Approximate values from a learned model for known or invented materials:

We ran ML-r2SCAN+rVV10 shifted to the HSE06 gap on CaPb2Cl6 (P42/mnm) and found that its Abbe number is 24.0. We ran ML-r2SCAN shifted to the HSE06 gap on CeGaTeO6 (P312) and found that its Abbe number is 44.1. We ran ML-r2SCAN+U shifted to the HSE06 gap on CoOF (Pmc21) and found that its Abbe number is 6.5. When Rb4V5Ag6F30 (P21) is calculated with ML-r2SCAN+U shifted to the HSE06 gap, the Abbe number is 15.9. We ran ML-r2SCAN shifted to the HSE06 gap on BaMg2O3 (Cmmm) and found that its Abbe number is 43.1. When HF (P21/c) is calculated with ML-r2SCAN+rVV10 shifted to the HSE06 gap, the Abbe number is 129. When Pb3TeO4I2 (Amm2) is calculated with ML-r2SCAN shifted to the HSE06 gap, the Abbe number is 11.9. We ran ML-r2SCAN shifted to the HSE06 gap on BaHf2Ag3B5O14 (P-1) and found that its Abbe number is 48.1.